ML estimates for materials that may not exist (not calculations).

Within ML-DFT-HSE06, the (011) surface plane of monoclinic Sr2Mn(PO4)(P2O7) (P2_1/c, no. 14) (from the bulk band edges) is found to have an ionization energy of 7.97 eV.
Within ML-DFT-r2SCAN, a neutral Te vacancy in CsFe4Te4 (Imm2) (Te-rich) is found to have a formation energy of 2.49 eV.
rhombohedral SrSbCuTaO6 (R3, no. 146) was studied in ML-DFT-HSE06, where its predicted band gap equals 2.25 eV.
Within ML-DFT-r2SCAN, amorphous Al-P-Si-O-N (cation ratio Al:P:Si = 54:25:21, N/(N+O) = 0.42) (remark: a learned potential made the glass) is found to have a static dielectric constant of 8.0.
A dilute Ta impurity in fcc scandium was studied in ML-DFT-r2SCAN, where its heat of solution from its element equals 0.81 eV.
amorphous Ta49Al28Hf23 oxide was studied in ML-r²SCAN+rVV10 (remark: a learned potential made the glass), where its density equals 7.16 g/cm³.
Within ML-r²SCAN+rVV10, amorphous Ni45La33Si22 oxide (remark: a learned potential made the glass) is found to have a density of 5.26 g/cm³.
Within ML-DFT-r2SCAN, orthorhombic BFeN2 (Pna2_1, no. 33) is found to have a mean linear thermal expansion at 300 K of 3.8 ppm/K.
Hf2MgNiAg4O8 (P21) was studied in ML-GW (G0W0@r²SCAN), where its predicted band gap equals 2.29 eV.
Within ML-DFT-r2SCAN, HoPdAl (Pnma) is found to have a phonon-limited resistivity at 300 K of 32.4 μΩ cm.
Within ML-r²SCAN+rVV10, a dilute Si solute in Sb (R-3m) is found to have a heat of solution from its element of 0.69 eV.
Within ML-DFT-r2SCAN, monoclinic Hf4GeSi3(014) (P2_1/m, no. 11) is found to have an adsorption energy of O by r2SCAN of -1.74 eV.
Within ML-DFT-r2SCAN, 3C-SiC(001) contacted by AuPb3 is found to have an interface energy of 1.66 J/m².
Within ML-DFT-r2SCAN, a pair of Ga_Nb and Nb_Ga antisite defects in hexagonal niobium gallium carbide (Nb2GaC) (P6_3/mmc, no. 194) (charge: 0) is found to have an energy to exchange two nearby atoms of 3.93 eV.
tetragonal Na4Sc2SiAg5P11 (I-4m2, no. 119) was studied in ML-DFT-r2SCAN, where its electron effective mass equals 0.52 electron masses.
Cl substituting for O in monoclinic potassium carbonate (K2CO3) (C2/c, no. 15) was studied in ML-DFT-HSE06 (remark: further charges may be stable), where its transition level above valence band (0/-1) equals 3.54 eV.
Within ML-r²SCAN+rVV10, monoclinic TaSb2(10-1) on monoclinic Pd5B2(100) (remark: this method failed a lab check) is found to have a work of separation of 2.00 J/m².
Within ML-r²SCAN+U+rVV10, FeSnF7 (P21/m) is found to have a formation energy of -2.63 eV per atom.
tetragonal CaMg2CuWO7 (P4_2nm, no. 102) was studied in ML-DFT-HSE06, where its electronic permittivity equals 4.05.
orthorhombic BaY5Mg6 (Immm, no. 71) was studied in ML-DFT-r2SCAN, where its plasma frequency equals 2.67 eV.
Within ML-DFT-r2SCAN, rhombohedral K2Au(NH2)6(0001) (R-3, no. 148) (from the bulk band edges) is found to have an ionization energy of 3.92 eV.
Within ML-r²SCAN with HSE06 band edges, Ga2AsP(001) contacted by Au5Sn (remark: this method failed a lab check) is found to have an electron barrier of 1.26 eV.
Within ML-r²SCAN+rVV10, triclinic N26H40P2 (P-1, no. 2) is found to have an electron effective mass of 0.77 electron masses.
hexagonal SbPd2Te2 (P6_3/mmc, no. 194) was studied in ML-DFT-r2SCAN, where its shear modulus equals 19.3 GPa.